Machine-learning estimates, not calculations

compound	symmetry	case	method	remark	result
alpha-aluminium oxide	-	Hf(Al)–Mn(i) center	surrogate hybrid DFT (HSE06)	shallow levels aren't counted	(4+/5+) level relative to the valence band maximum 0.24 eV
HfO2 (hafnium dioxide)	Pca21	F(O)–Lu(Hf) center	ML-hybrid DFT (HSE06)	shallow levels aren't counted	(2-/0) level relative to the valence band maximum 5.62 eV